Output of a DFT surrogate for materials that may not exist (not first-principles results)

## NaCu2HO4 (C2/m), (001) surface
ML-r²SCAN results
surface energy: 0.39 J/m²

## orthorhombic MnCo₂BeSi₂(131) surface (Cmmm, no. 65)
ML-r²SCAN results
surface energy: 1.91 J/m²